Estimates for ideal, clean interfaces

With ML-r²SCAN+rVV10, we obtain for the Cu2GeTe3(121)/CaGa4O7(100) interface (remark: this method failed a lab check: work of separation) a work of separation of 0.97 J m⁻². Calculations on the BaS3(100)/InN(0001)B interface with ML-r²SCAN+rVV10 yield a work of separation of 1.39 J m⁻². Calculations on the Nb(100)/HfSiO4(100) interface with ML-r²SCAN+rVV10 (remark: this method failed a lab check: work of separation) yield a work of separation of 1.5 J m⁻². Calculations on Im-3m V(110) on Pm-3m MgAg(111) with ML-r²SCAN+rVV10 yield a work of separation of 2.77 J m⁻². With ML-r²SCAN+rVV10, we obtain for F-43m ZnS(110) on P21 Te2O5(001) a work of separation of 0.81 J m⁻². With ML-r²SCAN+rVV10, we obtain for Pm-3m SmRh(111) on P-3m1 CaMg2Bi2(10-11) (remark: this method failed a lab check: work of separation) a work of separation of 1.68 J m⁻². Calculations on the CaAg(010)/BaGeF6(11-20) interface with ML-r²SCAN+rVV10 (remark: this method failed a lab check: work of separation) yield a work of separation of 0.7 J m⁻². With ML-r²SCAN+rVV10, we obtain for the RuSi(110)/Ag2MoO4(110) interface a work of separation of 2.07 J m⁻². With ML-r²SCAN+rVV10, we obtain for Pnma PtSi(100) on P-62m CaAgP(0001) (remark: this method failed a lab check: work of separation) a work of separation of 1.7 J m⁻². With ML-r²SCAN+rVV10, we obtain for the monoclinic HfZrO4(10-2) [ferroelectric hafnia (210)]/CaPtF6(01-12) interface a work of separation of 1.01 J m⁻². Calculations on I4/mmm TaNi2(001) on Fm-3m BaF2(110) with ML-r²SCAN+rVV10 (remark: this method failed a lab check: work of separation) yield a work of separation of 0.71 J m⁻². With ML-r²SCAN+rVV10, we obtain for the PdAs2(111)/TlBiS2(0001) interface (remark: this method failed a lab check: work of separation) a work of separation of 0.59 J m⁻². Calculations on the NiSi2(110)/body-centered cubic W(100) interface with ML-r²SCAN+rVV10 yield a work of separation of 4.47 J m⁻². Calculations on Pnma NiGe(101) on Fm-3m Pt(110) with ML-r²SCAN+rVV10 yield a work of separation of 4.05 J m⁻². Calculations on the hexagonal CdS(11-20)/monoclinic HfO2(111) interface with ML-r²SCAN+rVV10 yield a work of separation of 0.59 J m⁻². With ML-r²SCAN+rVV10, we obtain for P63/mmc Sr(0001) on R-3m LaCuO2(11-20) (remark: this method failed a lab check: work of separation) a work of separation of 0.84 J m⁻². Calculations on the Zr2InN(0001)/tetragonal BaTiO3(100) interface with ML-r²SCAN+rVV10 (remark: this method failed a lab check: work of separation) yield a work of separation of 3.34 J m⁻². With ML-r²SCAN+rVV10, we obtain for C2/m TaSb2(10-1) on F-43m BeS(110) (remark: this method failed a lab check: work of separation) a work of separation of 0.24 J m⁻². With ML-r²SCAN+rVV10, we obtain for the Pb(111)/PtGeSe(010) interface (remark: this method failed a lab check: work of separation) a work of separation of 0.92 J m⁻². Calculations on the YSi(111)/Ta5B6(010) interface with ML-r²SCAN+rVV10 yield a work of separation of 3.39 J m⁻². With ML-r²SCAN+rVV10, we obtain for the Sr3Ti2O7(001)/InAs(100) interface a work of separation of 0.65 J m⁻². Calculations on the TaB(010)/K2UO4(001) interface with ML-r²SCAN+rVV10 (remark: this method failed a lab check: work of separation) yield a work of separation of 0.57 J m⁻². Calculations on R-3m AgScO2(0001) on P63/mmc BN(0001) with ML-r²SCAN+rVV10 yield a work of separation of 0.57 J m⁻². Calculations on the CoPt(001)/Rh2P(100) interface with ML-r²SCAN+rVV10 yield a work of separation of 4.95 J m⁻². Calculations on the Co2FeSi(111)/Co2MnSi(111) interface with ML-r²SCAN+rVV10 yield a work of separation of 6.19 J m⁻². Calculations on I4/mcm CuAl2(211) on P-3m1 Ag2F(01-11) with ML-r²SCAN+rVV10 yield a work of separation of 2.17 J m⁻². With ML-r²SCAN+rVV10, we obtain for the PdF4(100)/La2Pd2O5(110) interface a work of separation of 2.75 J m⁻². Calculations on the t-HfO2(001)/NiCl2(0001) interface with ML-r²SCAN+rVV10 yield a work of separation of 0.23 J m⁻². With ML-r²SCAN+rVV10, we obtain for a Re(0001) coating on HfGeO4(112) (remark: this method failed a lab check: a work of adhesion's change between two substrates) a work of separation of 2.18 J m⁻². Calculations on Ti(0001) on NiSi(210) (MnP structure) with ML-r²SCAN+rVV10 (remark: this method has passed no lab check, and failed one on pairs that react) yield a work of separation of 4.38 J m⁻². Calculations on a Li(110) coating on baddeleyite-type ZrO2(−111) with ML-r²SCAN+rVV10 (remark: this method failed a lab check: a work of adhesion's change between two substrates) yield a work of separation of 1.26 J m⁻². With ML-r²SCAN+rVV10, we obtain for the HoS(100)/As(0001) interface a work of separation of 0.91 J m⁻².